Estimated by a model fitted to DFT

YSi$_{2}$(001) [I4$_{1}$/amd]/SmRh(100) [Pm$\bar{3}$m] interface / ML-estimated r2SCAN+rVV10 / interfacial work of separation 4.15 J/m2
HfB$_{2}$(11$\bar{2}$0) [P6/mmm]/HfO$_{2}$(001) [P4$_{2}$/nmc] interface / ML-estimated r2SCAN+rVV10 (remark: this method failed a lab check: work of separation) / interfacial work of separation 2.31 J/m2
Tl(0001) [P6$_{3}$/mmc]/HfB$_{2}$(10$\bar{1}$1) [P6/mmm] interface / ML-estimated r2SCAN+rVV10 / interfacial work of separation 1.56 J/m2
InGaN$_{2}$(100) [Pmc2$_{1}$] [wurtzite (11-20)]/Cu$_{2}$O(111) [Pn$\bar{3}$m] interface / ML-estimated r2SCAN+rVV10 / interfacial work of separation 1.62 J/m2
Ti$_{2}$O(01$\bar{1}$1) [P$\bar{3}$m1]/Al(100) [Fm$\bar{3}$m] interface / ML-estimated r2SCAN+rVV10 / interfacial work of separation 2.67 J/m2
LiPb(01$\bar{1}$2) [R$\bar{3}$m]/MoTe$_{2}$(001) [P2$_{1}$/m] interface / ML-estimated r2SCAN+rVV10 / interfacial work of separation 0.55 J/m2
KN$_{3}$(001) [I4/mcm]/NaBr(100) [Fm$\bar{3}$m] interface / ML-estimated r2SCAN+rVV10 / interfacial work of separation 0.32 J/m2
BaZrN$_{2}$(001) [P4/nmm]/RbGeI$_{3}$(100) [Pm$\bar{3}$m] interface / ML-estimated r2SCAN+rVV10 / interfacial work of separation 0.34 J/m2
Cu$_{2}$O(110) [Pn$\bar{3}$m]/MgMoN$_{2}$(10$\bar{1}$2) [P6$_{3}$/mmc] interface / ML-estimated r2SCAN+rVV10 / interfacial work of separation 1.64 J/m2
Sc(0001) on SnO2(101) (rutile structure) / ML-estimated r2SCAN+rVV10 (remark: this method failed a lab check: a work of adhesion's change between two substrates) / interfacial work of separation 6.82 J/m2
KF(100) [Fm$\bar{3}$m]/BaHI(001) [P4/nmm] interface / ML-estimated r2SCAN+rVV10 / interfacial work of separation 0.14 J/m2
Sc(0001) on a rock salt-type ZrC(110) substrate / ML-estimated r2SCAN+rVV10 (remark: this method has passed no lab check, and failed one on pairs that react) / interfacial work of separation 4.24 J/m2
SrF$_{2}$(110) [Fm$\bar{3}$m]/KMgF$_{3}$(100) [Pm$\bar{3}$m] interface / ML-estimated r2SCAN+rVV10 / interfacial work of separation 1.05 J/m2
Ta$_{3}$AlC$_{2}$(0001) [P6$_{3}$/mmc]/Ru(10$\bar{1}$0) [P6$_{3}$/mmc] interface / ML-estimated r2SCAN+rVV10 / interfacial work of separation 6.23 J/m2
Y(0001) on an orthorhombic perovskite-type LaScO$_{3}$(001) substrate / ML-estimated r2SCAN+rVV10 (remark: this method failed a lab check: a work of adhesion's change between two substrates) / interfacial work of separation 1.97 J/m2
MoC(10$\bar{1}$0) [P$\bar{6}$m2]/SrCaGe(001) [Pnma] interface / ML-estimated r2SCAN+rVV10 (remark: this method failed a lab check: work of separation) / interfacial work of separation 1.93 J/m2
In(110) [I4/mmm]/Cu$_{3}$TaS$_{4}$(100) [P$\bar{4}$3m] interface / ML-estimated r2SCAN+rVV10 (remark: this method failed a lab check: work of separation) / interfacial work of separation 0.84 J/m2
As(0001) [R$\bar{3}$m]/RbHoO$_{2}$(10$\bar{1}$1) [R$\bar{3}$m] interface / ML-estimated r2SCAN+rVV10 (remark: this method failed a lab check: work of separation) / interfacial work of separation 0.36 J/m2
YPd$_{3}$(111) [Pm$\bar{3}$m]/SrHg(110) [Pm$\bar{3}$m] interface / ML-estimated r2SCAN+rVV10 / interfacial work of separation 2.02 J/m2
InP(110) [F$\bar{4}$3m]/Rb$_{2}$O(110) [Fm$\bar{3}$m] interface / ML-estimated r2SCAN+rVV10 / interfacial work of separation 0.96 J/m2
Cu$_{2}$HgSiTe$_{4}$(001) [I$\bar{4}$2m]/SnO(001) [P4/nmm] interface / ML-estimated r2SCAN+rVV10 / interfacial work of separation 0.41 J/m2
P-4m2 AlGaAs2(112) [zincblende (110)] on Fd-3m ZnGa2O4(110) / ML-estimated r2SCAN+rVV10 / interfacial work of separation 1.43 J/m2
YP(100) [Fm$\bar{3}$m]/Cu$_{2}$CdSnS$_{4}$(001) [I$\bar{4}$2m] interface / ML-estimated r2SCAN+rVV10 (remark: this method failed a lab check: work of separation) / interfacial work of separation 1.07 J/m2
La(111) [Fm$\bar{3}$m]/BeSe(111)A [F$\bar{4}$3m] interface / ML-estimated r2SCAN+rVV10 (remark: this method failed a lab check: work of separation) / interfacial work of separation 1.79 J/m2